This document contains no calculations or measurements, only machine-learned estimates of what each named method would give. Some random noise has been added.

If you need the incremental binding energy (separate cluster and interstitial minus the combined complex, all neutral) for a dopant-vacancy complex of composition ZnV in α-germanium with interstitial aluminum attached, ML-estimated HSE06 hybrid DFT gives 4.6 eV.
For reference, the ML-estimated HSE06 hybrid DFT overall cluster binding energy (all species neutral, positive when more stable than the fully separated parts) for a vacancy with two B and two Zn on neighbouring lattice sites in Ge is 1.72 eV.
With ML-estimated HSE06 hybrid DFT, the binding energy (positive if they attract) (between neutral defects) for F on Ge's site next to interstitial N in zinc-blende SiGe (F-43m, an ordered alloy) is 3.55 eV.
Density functional theory with ML-estimated HSE06 hybrid DFT puts the interstitial detachment energy (cost of moving the added interstitial far from the cluster, all species neutral) for an interstitial hafnium atom attached to a single C4V defect in diamond-cubic germanium at about 6.6 eV.
For the pairing energy (energy released on pairing) for neutral pair from neutral constituents for a Mo interstitial complexed with a substitutional Li impurity (Mo_i–Li_Ge) in Ge, the ML-estimated HSE06 hybrid DFT value is about 2.15 eV.
In the ML-estimated HSE06 hybrid DFT description of a substitutional lithium impurity at the silicon site next to a chromium interstitial in zinc-blende Si₀.₅Ge₀.₅ (F4̄3m, ordered alloy), the pairing energy for neutral pair from neutral constituents (energy cost of separating the pair) is about 2.5 eV.
ML-estimated HSE06 hybrid DFT | the defect in diamond cubic Si (No. 227) made by adding the Cl_i defect to a single CV defect (remark: all defects neutral) | interstitial-to-cluster binding energy | 4.18 eV
Note on an interstitial iron atom held at the Be4V complex in diamond cubic Si (Fd-3m): trap binding energy (last interstitial only, all species neutral, positive if trapped) with ML-estimated HSE06 hybrid DFT is 2.06 eV.
Modelling the vacancy-centred SiV cluster in diamond-cubic Ge (Fd-3m, #227) with a single platinum interstitial attached with ML-estimated HSE06 hybrid DFT, one finds that the interstitial trapping energy (energy before capture minus energy after, neutral charge states throughout) is 4.76 eV.
Turning to interstitial chromium bound to the vacancy-dopant cluster Se4V in diamond-cubic Ge, the ML-estimated HSE06 hybrid DFT trap binding energy (last interstitial only, all species neutral, positive if trapped) amounts to 1.82 eV.
